compound & theory & interface dipole [eV] \\
\hline
cubic Li$_2$AgSb (110) on top of cubic Xe (100) & ML-r2SCAN+rVV10 & 0.88 \\
monoclinic XeF$_4$ (10$\bar{2}$) on top of trigonal CaSb$_2$O$_6$ (10$\bar{1}$2) & ML-r2SCAN+rVV10 & 0.58 \\
P21/c Ca3WO6(001) on Fd-3m La2Sn2O7(100) & ML-r2SCAN+rVV10 & -0.40 \\
cubic PbSe (110) on top of tetragonal La$_2$O$_2$Te (101) & ML-r2SCAN+rVV10 & 1.70 \\
trigonal La$_2$O$_3$ (0001) on top of hexagonal AgCoO$_2$ (0001) & ML-r2SCAN+rVV10 & -0.99 \\
Immm LiC(101) on C2/c SrGa4O7(100) & ML-r2SCAN+rVV10 & -1.56 \\
tetragonal AlInAs$_2$ (001) [zincblende (100)] on top of tetragonal SrMoO$_4$ (112) & ML-r2SCAN+rVV10 & 0.65 \\
hexagonal WS$_2$ (0001) on top of orthorhombic Rb$_2$Se$_3$ (110) & ML-r2SCAN+rVV10 & 0.60 \\
Pmn21 Te2SO7(110) on F-43m ZnTe(110), fit 3 & ML-r2SCAN+rVV10 & 0.06 \\
cubic ZnSe (100) on top of M-LiTa$_3$O$_8$ (010) & ML-r2SCAN+rVV10 & 0.23 \\
orthorhombic Si$_2$N$_2$O (110) on top of tetragonal Sr$_4$As$_2$O (110) & ML-r2SCAN+rVV10 & 2.58 \\
cubic GaP (110) on top of polar orthorhombic ZrO$_2$ (110), lattice match 2 & ML-r2SCAN+rVV10 & 1.93 \\
orthorhombic ZrSi (010) on top of cubic ZnGa$_2$O$_4$ (100) & ML-r2SCAN+rVV10 & -0.94 \\
F-43m ZnS(100) on I-4 ZnAl2Te4(100) & ML-r2SCAN+rVV10 & 0.46 \\
trigonal Pr$_2$O$_2$Se (01$\bar{1}$1) on top of defect chalcopyrite ZnAl$_2$Te$_4$ (100) & ML-r2SCAN+rVV10 & 0.03 \\
cubic C (111) on top of rhombohedral CuAlO$_2$ (01$\bar{1}$2) & ML-r2SCAN+rVV10 & 1.32 \\
P213 RuSi(100) on I41/a SrZnF4(001) & ML-r2SCAN+rVV10 & 0.40 \\
tetragonal ZnSnAs$_2$ (101) on top of cubic ZnS (110) & ML-r2SCAN+rVV10 & -0.32 \\
PtSb(10-10)/BaSnF6(11-20) junction & ML-r2SCAN+rVV10 & -0.19 \\
rhombohedral Bi$_4$Se$_3$ (0001) on top of tetragonal CdZnTe$_2$ (100) [zincblende (110)] & ML-r2SCAN+rVV10 & -0.09 \\
cubic HfRu (110) on top of monoclinic SrAl$_4$O$_7$ (001) & ML-r2SCAN+rVV10 & 1.10 \\
hexagonal Tm (0001) on top of 4H-CdBr$_2$ (0001) [4H polytype] & ML-r2SCAN+rVV10 & -0.88 \\
face-centered cubic Al (110) on top of monoclinic Zn$_3$Mo$_2$O$_9$ (10$\bar{2}$) & ML-r2SCAN+rVV10 & 0.02 \\
bct In (101) on top of orthorhombic YAlO$_3$ (001) & ML-r2SCAN+rVV10 & 0.32 \\
polar orthorhombic ZrO$_2$ (100) on top of hexagonal MoS$_2$ (0001) & ML-r2SCAN+rVV10 & 0.26 \\
matlockite-type CaHBr (001) on top of tetragonal SnO$_2$ (100) & ML-r2SCAN+rVV10 & -0.28 \\
orthorhombic P (010) on top of cubic RuSi (100) & ML-r2SCAN+rVV10 & 0.02 \\
rhombohedral Sr$_2$NI (10$\bar{1}$1) on top of cubic LaAlO$_3$ (110) & ML-r2SCAN+rVV10 & -0.25 \\
α-CaF$_2$ (111) on top of hexagonal YCuO$_2$ (10$\bar{1}$0) & ML-r2SCAN+rVV10 & -0.46 \\
Pnma K2SO4(100) on F-43m CdSe(110) & ML-r2SCAN+rVV10 & -1.78 \\
I-42m Cu2HgGeS4(001) on R-3m KPrO2(10-14) & ML-r2SCAN+rVV10 & 1.52 \\
rhombohedral NaTmS$_2$ (10$\bar{1}$4) on top of orthorhombic perovskite BaTiO$_3$ (100) & ML-r2SCAN+rVV10 & 0.20 \\